compound  theory  remark  zero-frequency dielectric constant
amorphous In38Ti34Nb28 oxide  ML-r²SCAN  a learned potential made the glass  22.6
amorphous Ga62Fe38 oxide  ML-r²SCAN  a learned potential made the glass  12.5
amorphous 65.9SiO₂·24.2BaO·9.9B₂O₃  ML-r²SCAN  a learned potential made the glass  6.62
amorphous As44Ga30Te26  ML-r²SCAN  a learned potential made the glass  17.2
amorphous 57.6SiO₂·29.4ZrO₂·13Al₂O₃  ML-r²SCAN  a learned potential made the glass  7.7
a-Zr₀.₆₇Ti₀.₃₃O₁.₃₁N₀.₄₆  ML-r²SCAN  a learned potential made the glass  29.2
amorphous 49Ta₂O₅·43.3La₂O₃·7.7GeO₂  ML-r²SCAN  a learned potential made the glass  20.3
a-B₄₈C₁₈N₂₆H₈ (at.%, ρ = 2.895 g/cm³)  ML-r²SCAN  a learned potential made the glass  10.0
amorphous Zr40La34Y26 oxide  ML-r²SCAN  a learned potential made the glass  23.2
amorphous 71.8SiO₂·17.3B₂O₃·10.9Ta₂O₅  ML-r²SCAN  a learned potential made the glass  5.14
amorphous Nb50Ga22Zn18Al10 oxide  ML-r²SCAN  a learned potential made the glass  16.6
amorphous 50.4Al₂O₃·39.1ZrO₂·10.5TiO₂  ML-r²SCAN  a learned potential made the glass  13.3